Learned estimates of DFT results for known or invented materials (not first-principles results)

Ag4Li6Se3 [R3m], (01-12) surface
functional: ML-RPBE
adsorption energy of CO by RPBE: -0.35 eV

BaSc6Pd4S8(31-3) slab [C2/m, No. 12]
functional: ML-RPBE
adsorption energy of H by RPBE: -0.12 eV